{"formula": "Ca3Al2P4", "sg": "#15", "case": "substitutional Si impurity at the Al site (Si_Al)", "xc": "ML-DD-RSH-CAM", "remark": "further charges may be stable", "(0/-) charge transition level above the VBM [eV]": 1.94}
{"formula": "Cr4Bi6O15", "sg": "R3", "case": "P on Cr's site", "xc": "ML-HSE06", "remark": "further charges may be stable", "(0/-) charge transition level above the VBM [eV]": 3.03}
{"formula": "ordered AgAl0.5Ga0.5S2", "sg": "#82", "case": "vacant Ag site (Va_Ag)", "xc": "ML-HSE06", "remark": "further charges may be stable", "(0/-) charge transition level above the VBM [eV]": 0.16}
{"formula": "Hf2N2S", "sg": "#164", "case": "substitutional P impurity at the S site (P_S)", "xc": "ML-r²SCAN with HSE06 band edges", "remark": "further charges may be stable", "(0/-) charge transition level above the VBM [eV]": 0.25}
{"formula": "CaZn2S3", "sg": "#9", "case": "substitutional Li impurity at the Ca site (Li_Ca)", "xc": "ML-r²SCAN with HSE06 band edges", "remark": "further charges may be stable", "(0/-) charge transition level above the VBM [eV]": 0.72}
{"formula": "CaMg2As2", "sg": "#164", "case": "substitutional Li impurity at the Ca site (Li_Ca)", "xc": "ML-DD-RSH-CAM", "remark": "further charges may be stable", "(0/-) charge transition level above the VBM [eV]": 0.01}
{"formula": "Fe2Se3", "sg": "#36", "case": "antisite Se on the Fe sublattice (Se_Fe)", "xc": "ML-HSE06", "remark": "further charges may be stable", "(0/-) charge transition level above the VBM [eV]": 0.92}
{"formula": "Cu2ZnSiTe4", "sg": "I-42m", "case": "Cu vacancy", "xc": "ML-HSE06", "remark": "further charges may be stable", "(0/-) charge transition level above the VBM [eV]": 0.03}
{"formula": "RbInP2S7", "sg": "C2", "case": "N on S's site", "xc": "ML-r²SCAN+rVV10 with HSE06 band edges", "remark": "further charges may be stable", "(0/-) charge transition level above the VBM [eV]": 0.91}
{"formula": "Tl2MoSe4", "sg": "#121", "case": "antisite Tl on the Mo sublattice (Tl_Mo)", "xc": "ML-HSE06", "remark": "further charges may be stable", "(0/-) charge transition level above the VBM [eV]": 0.65}
{"formula": "MgMo3Se4", "sg": "#2", "case": "vacant Se site (Va_Se)", "xc": "ML-r²SCAN with HSE06 band edges", "remark": "further charges may be stable", "(0/-) charge transition level above the VBM [eV]": 1.15}
{"formula": "AcBr3", "sg": "P63/m", "case": "Hf on Ac's site", "xc": "ML-HSE06", "remark": "further charges may be stable", "(0/-) charge transition level above the VBM [eV]": 4.49}
{"formula": "SmTiO3Cl", "sg": "C2/m", "case": "Fe on Sm's site", "xc": "ML-r²SCAN with HSE06 band edges", "remark": "further charges may be stable; 4f levels left out", "(0/-) charge transition level above the VBM [eV]": 2.78}
{"formula": "Ba2P2TeO9", "sg": "#2", "case": "substitutional Cl impurity at the O site (Cl_O)", "xc": "ML-HSE06", "remark": "further charges may be stable", "(0/-) charge transition level above the VBM [eV]": 3.61}
{"formula": "Ca3VN3", "sg": "Cmcm", "case": "C on N's site", "xc": "ML-r²SCAN with HSE06 band edges", "remark": "further charges may be stable", "(0/-) charge transition level above the VBM [eV]": 0.85}
{"formula": "ZnSb2O4", "sg": "P42/mbc", "case": "C on O's site", "xc": "ML-r²SCAN with HSE06 band edges", "remark": "further charges may be stable", "(0/-) charge transition level above the VBM [eV]": 1.97}
{"formula": "Ga3AsN4", "sg": "#215", "case": "vacant N site (Va_N)", "xc": "ML-DD-RSH-CAM", "remark": "further charges may be stable", "(0/-) charge transition level above the VBM [eV]": 2.40}
{"formula": "Sr3P14", "sg": "#14", "case": "substitutional C impurity at the P site (C_P)", "xc": "ML-DD-RSH-CAM", "remark": "further charges may be stable", "(0/-) charge transition level above the VBM [eV]": 0.89}
{"formula": "ordered MgSi0.5Ge0.5As2", "sg": "#82", "case": "substitutional Ni impurity at the Ge site (Ni_Ge)", "xc": "ML-HSE06", "remark": "further charges may be stable", "(0/-) charge transition level above the VBM [eV]": 0.45}
{"formula": "V2O3(SO4)2", "sg": "#155", "case": "vacant O site (Va_O)", "xc": "ML-HSE06", "remark": "further charges may be stable", "(0/-) charge transition level above the VBM [eV]": 2.47}
{"formula": "LiAlSi2As4", "sg": "#82", "case": "substitutional Sc impurity at the Li site (Sc_Li)", "xc": "ML-DD-RSH-CAM", "remark": "further charges may be stable", "(0/-) charge transition level above the VBM [eV]": 2.05}
{"formula": "K2InCrBr6", "sg": "#14", "case": "antisite In on the Cr sublattice (In_Cr)", "xc": "ML-HSE06", "remark": "further charges may be stable", "(0/-) charge transition level above the VBM [eV]": 0.72}
{"formula": "ZnAlTaO5", "sg": "Cc", "case": "Al on Ta's site", "xc": "ML-r²SCAN with HSE06 band edges", "remark": "further charges may be stable", "(0/-) charge transition level above the VBM [eV]": 1.22}
{"formula": "WO(V2O7)", "sg": "#12", "case": "substitutional Ni impurity at the W site (Ni_W)", "xc": "ML-HSE06", "remark": "further charges may be stable", "(0/-) charge transition level above the VBM [eV]": 1.13}